Predictions of a model fitted to DFT.

TiNi4Ga3 [R-3m, No. 166] by ML-r²SCAN -> B_0 176 GPa
Li2ZnBi [F-43m] by ML-r²SCAN -> B_0 38.4 GPa
ordered AgIn0.5Al0.5SeS [C2, No. 5] by ML-r²SCAN -> directionally averaged lattice thermal conductivity κ_l at 300 K for a monoisotopic composition (Peierls–Boltzmann equation, r2SCAN) 0.53 W/m·K
β-Ba2TiO4(001)/wurtzite-derived Zn2PN3(100) heterojunction by ML-r²SCAN+rVV10 with HSE06 band edges -> E_v(film) - E_v(substrate) -1.38 eV
NaEuMnH6 [F-43m, No. 216] by ML-r²SCAN -> estimated band gap 0.03 eV
GaSb/Hg0.1875Cd0.8125Te on CdTe(001) by ML-HSE06+SOC (remark: this method failed a lab check) -> E_v(first layer) - E_v(second layer) 0.69 eV
(011)-oriented SrGe4Te5 surface [Immm, No. 71], from the bulk band edges by ML-HSE06 -> ionization potential (IP) 4.59 eV
interface between Fe(110) and orthorhombic perovskite-structured YAlO3(100) by ML-r²SCAN+rVV10 with HSE06 band edges -> Schottky barrier to the conduction band 3.04 eV